| crystal | theory | remark | separation work [J/m²] |
|---|---|---|---|
| AlN(0001)B/K$_{3}$Bi(0001) interface | ML-r2SCAN+rVV10 | this method failed a lab check | 1.05 |
| Be(0001)/HoCd$_{2}$Bi$_{2}$(0001) [P-3m1] interface | ML-r2SCAN+rVV10 | this method failed a lab check | 1.30 |
| I4/mmm MoSi2(001) on F-43m CuBr(110) | ML-r2SCAN+rVV10 | this method failed a lab check | 1.11 |
| I4/m Ta4N5(001) on Fm-3m Th(100), fit 2 | ML-r2SCAN+rVV10 | this method failed a lab check | 2.48 |
| PdSb$_{2}$(110)/SrTiO$_{3}$(100) interface | ML-r2SCAN+rVV10 | this method failed a lab check | 0.67 |
| Pd(111)/W$_{2}$C(010) interface | ML-r2SCAN+rVV10 | this method failed a lab check | 4.81 |
| Ir$_{2}$P(100)/CoSn(10-10) interface | ML-r2SCAN+rVV10 | this method failed a lab check | 4.27 |
| P6/mmm YSi2(11-20) on I4/mcm Ba3SiO5(110) | ML-r2SCAN+rVV10 | this method failed a lab check | 1.21 |
| Ag$_{2}$SiO$_{3}$(001)/BaMoO$_{4}$(101) interface | ML-r2SCAN+rVV10 | this method failed a lab check | 1.00 |
| ScAlN$_{2}$(010) [wurtzite (10-10)]/MgAl$_{2}$O$_{4}$(100) interface | ML-r2SCAN+rVV10 | this method failed a lab check | 2.79 |
| Fm-3m La(111) on I41md NbP(101), fit 4 | ML-r2SCAN+rVV10 | this method failed a lab check | 3.32 |
| Pm-3m SrMg(111) on P31c Ge3N4(10-10) | ML-r2SCAN+rVV10 | this method failed a lab check | 3.18 |
| Pnma La2TiO5(001) on I41/amd ZrSiO4(110) | ML-r2SCAN+rVV10 | this method failed a lab check | 1.51 |
| Hf$_{2}$Ge(211)/SrZrN$_{2}$(10-14) interface | ML-r2SCAN+rVV10 | this method failed a lab check | 1.87 |
| MgSb$_{2}$O$_{6}$(100)/AgSbF$_{6}$(100) interface | ML-r2SCAN+rVV10 | this method failed a lab check | 0.57 |
| GaF$_{3}$(01-12)/K$_{2}$O(110) interface | ML-r2SCAN+rVV10 | this method failed a lab check | 1.04 |